compound	space group	system	functional	remark	result
Ba3Y2Si3O12	Ia-3d	-	ML-r2SCAN	-	effective mass (holes) 4 mₑ
VTe4O in bilayer form	-	-	ML-r²SCAN+rVV10	this method failed a lab check	separation energy per unit area 0.36 J m-2
CsHgScF6	R3	-	ML-r2SCAN	-	predicted E_gap 3.9 eV
LiPtPb4	I4/mcm	-	ML-r2SCAN	-	formation enthalpy -0.2 eV per atom
Se14H8O4	P21/c	-	ML-r²SCAN+rVV10	-	effective mass (holes) 2.5 mₑ
TaNi2 contact on InGaAs2 (001)	-	-	ML-r²SCAN with HSE06 band edges	this method failed a lab check	electron injection barrier 0.0 eV
CoCuHgAs2S4	I-4	-	ML-r2SCAN	-	high-frequency dielectric constant 12
Ge2TeSe	R3m	F on Te's site	ML-HSE06	further charges may be stable	acceptor ionization energy (0/1−) 0.0 eV
NaRuF7	P21/c	Na and Ru on each other's sites, charge: 0	ML-r²SCAN+rVV10	-	close anti-site pair energy 4.4 eV
Rb2Y3Ga3SnO11	C2/m	-	ML-r2SCAN	-	low-frequency dielectric constant 15
MnIrAg14	Pca21	-	ML-r2SCAN	-	formation enthalpy 0.1 eV per atom
a-HfSiO4 with a LaCr metal gate	-	-	ML-r2SCAN	a learned potential made the glass	unrelaxed W_sep 2.5 J m-2
Ca2CuInS4	I-4	(110) surface	ML-r2SCAN	-	IP 4.9 eV
Ni2In3 on AlP(110)	-	-	ML-r²SCAN with HSE06 band edges	this method failed a lab check	electron injection barrier 0.9 eV
VWNi6	Pmm2	-	ML-r2SCAN	-	ħω_p 3.2 eV
PrMn2B2C	I4/mmm	-	ML-r2SCAN	-	G-modulus 99 GPa
RuPd3Se2	Ibam	-	ML-r2SCAN	-	G-modulus 34 GPa
I-42m Cu2ZnSiTe4(110) on Amm2 BaTiO3(100), fit 2	-	-	ML-r²SCAN+rVV10 with HSE06 band edges	-	barrier height for holes going from Cu2ZnSiTe4 to BaTiO3 2.8 eV
RbCrIO6	Pmmm	-	ML-HSE06	-	high-frequency dielectric constant 3.3
amorphous S14As9Sb6Se71	-	-	ML-r²SCAN+rVV10	a learned potential made the glass	density ρ 4.1 g/cm^3
Ba2La2GaI3O13	P21/c	-	ML-HSE06	-	predicted E_gap 4.1 eV
PdZrF8	Pmn21	-	ML-r²SCAN+rVV10	-	effective mass of electrons 2.4 mₑ
Al0.0625Ga0.9375Sb/In0.6875Ga0.3125As0.3125P0.6875 on In0.535Al0.465As(110)	-	-	ML-HSE06 + spin-orbit coupling	this method failed a lab check	barrier height for electrons going from Al0.0625Ga0.9375Sb to In0.6875Ga0.3125As0.3125P0.6875 -0.5 eV
GeSb4Se6S	C2/m	-	ML-r²SCAN and r²SCAN+rVV10	-	high-frequency dielectric constant 20
InSb2	P-1	In–Sb exchange defect, charge: 0	ML-r2SCAN	-	close anti-site pair energy 0.7 eV
a-Se-Si-S-Te (19 at.% Si, 18 at.% S and 15 at.% Te, balance Se)	-	-	an ML model of a learned potential	-	density ρ 3.5 g/cm^3
NbVMo2	Pmma	-	ML-r2SCAN	-	ħω_p 7.3 eV
SnO_x-inserted amorphous SiO2/HfO2	-	-	ML-r2SCAN	a learned potential made the glass; this method failed a lab check; the HfO2 is largely crystalline	ΔVth -0.02 V
(100)-oriented Ac3Ga2As4Se3 surface	C2	-	ML-r²SCAN+rVV10	-	surface energy per unit area 0.7 J m-2
NaCl (001)–Ni (111) interface	-	-	ML-r²SCAN+rVV10	this method failed a lab check	interface separation energy 0.5 J m-2
Sm2Tl6Sn3Bi2Pt9S24	P21	Tl_Sn, in the growth that favours it most	ML-r²SCAN with HSE06 band edges	further charges may be stable	E_form (EF at midgap) 0.9 eV
Hf3TiSb2As2	P3m1	-	ML-r2SCAN	-	G-modulus 67 GPa